Estimated by a model fitted to DFT

With ML-r2SCAN+rVV10, we obtain for Be2C (111) [Fm-3m] with a CaGeN2 (101) [I-42d] overlayer a work of interfacial separation of 1.14 J/m². Calculations on AlAs (111)A [F-43m] with a WS2 (0001) [P63/mmc] overlayer with ML-r2SCAN+rVV10 yield a work of interfacial separation of 0.35 J/m².